Neural-network predictions for materials that may not exist

Q: What does ML-r2SCAN+rVV10 give for Ca2Bi2Se5 (P-3m1)?
A: The predicted Eg is 1.22 eV.